Estimates, from a fitted model

For each compound: ML-estimated fundamental gap [electron-volts]; ML-estimated thermal expansion coefficient α [ppm/K]; ML-estimated Debye temperature [kelvin]; ML-estimated fusion temperature [K]
AgGaSiO4: 4.0 5.1 330 1331
Cs<sub>2</sub>K<sub>0.2</sub>Rb<sub>0.8</sub>BiCl<sub>6</sub>: 3.3 31.8 150 903
Hg<sub>3</sub>AsS<sub>4</sub>F: 2.4 18.5 160 812
Mn<sub>0.02</sub>PbSe<sub>0.98</sub>O<sub>4</sub>: 4.1 17.8 240 946
Zn<sub>0.79</sub>Cd<sub>0.21</sub>Se: 2.4 7.4 250 1562
Al<sub>0.63</sub>Ga<sub>0.37</sub>CuO<sub>2</sub>: 3.0 7.3 550 1792
Hg<sub>3</sub>CeLi<sub>12</sub>Sr<sub>3</sub>P<sub>9</sub>: 1.1 17.4 340 1242
triclinic Cs<sub>2</sub>NaPS<sub>4</sub> (P-1): 3.5 31.1 170 952